Values estimated by a neural network for possibly hypothetical materials (not simulated directly):

formula & space group & theory & result \\
\hline
Sr7Pa4TiF44 & P1 & ML-r²SCAN & mh* 22.8 m0 \\
triclinic Na₃CoO(CO₃)₂ & No. 2 & ML-r²SCAN+U & mh* 13.9 m0 \\
orthorhombic Ba₂YInS₅ & No. 36 & ML-r²SCAN+rVV10 & mh* 1.42 m0 \\
triclinic C₃H₄KN₃OS₃ & No. 2 & ML-r²SCAN+rVV10 & mh* 5.6 m0 \\
monoclinic C₈H₁₈N₄O₄ & No. 14 & ML-r²SCAN+rVV10 & mh* 9.1 m0 \\
triclinic LiH₂Br₃O₉ & No. 2 & ML-r²SCAN & mh* 7.0 m0 \\
triclinic Cs₄BiSbO₅ & No. 2 & ML-r²SCAN+rVV10 & mh* 5.6 m0 \\
hexagonal WB₂S₄ & No. 187 & ML-r²SCAN+rVV10 & mh* 0.74 m0 \\
orthorhombic AuInS₂ & No. 72 & ML-r²SCAN+rVV10 & mh* 0.56 m0 \\
orthorhombic In₂LaSe₃ & No. 50 & ML-r²SCAN+rVV10 & mh* 0.72 m0 \\
orthorhombic Li₂Lu₂UPb₂O₁₁ & No. 62 & ML-r²SCAN & mh* 2.85 m0 \\
orthorhombic SrTeO₄ & No. 60 & ML-r²SCAN & mh* 4.5 m0 \\
Rb2KNiF6 & I4/mmm & ML-r²SCAN+U & mh* 5.3 m0 \\
orthorhombic NaCaMnO₄ & No. 58 & ML-r²SCAN+U & mh* 5.3 m0 \\
Ra2SbFeO6 & Fm-3m & ML-r²SCAN, averaged at 300 K, over all directions & ⟨mh*⟩ 1.49 m0 \\
monoclinic La₂Hf₂O₇ & No. 4 & ML-r²SCAN & mh* 6.3 m0 \\
monoclinic C₉H₁₆N₃O₂P & No. 4 & ML-r²SCAN+rVV10 & mh* 8.4 m0 \\
orthorhombic CsAuP & No. 64 & ML-r²SCAN+rVV10 & mh* 0.82 m0 \\
triclinic ordered CsIn₀.₅Ga₀.₅O₂ & No. 1 & ML-r²SCAN & mh* 6.9 m0 \\
monoclinic C₂Na₂N₄O₁₂ & No. 14 & ML-r²SCAN+rVV10 & mh* 18.1 m0 \\
rhombohedral RbTlGa₂Cl₈ & No. 148 & ML-r²SCAN+rVV10 & mh* 6.9 m0 \\
orthorhombic CeMn₂SnO₆ & No. 72 & ML-r²SCAN+U & mh* 4.6 m0 \\
triclinic CsRb₂Se₄S₂ & No. 2 & ML-r²SCAN+rVV10 & mh* 2.33 m0 \\
rhombohedral In₂GaCrO₆ & No. 146 & ML-r²SCAN+U & mh* 5.1 m0 \\
monoclinic La₂ONAt & No. 12 & ML-r²SCAN & mh* 2.70 m0 \\
Li3Ca2PN4 & P21/m & ML-r²SCAN & mh* 1.34 m0 \\
cubic BaSrNiWO₆ & No. 216 & ML-r²SCAN+U & mh* 2.62 m0 \\
orthorhombic Ra₄GdTeP₅S₁₅ & No. 19 & ML-r²SCAN+rVV10 & mh* 3.6 m0 \\
tetragonal CaAl₂Se₄ & No. 97 & ML-r²SCAN+rVV10 & mh* 0.84 m0 \\
triclinic C₃₂H₂₆N₂F₂Se₄ & No. 2 & ML-r²SCAN+rVV10 & mh* 5.3 m0 \\
monoclinic RbYP₂S₇ & No. 5 & ML-r²SCAN+rVV10 & mh* 2.06 m0 \\
Ba2HoTaO6 & Fm-3m & ML-r²SCAN & mh* 2.20 m0 \\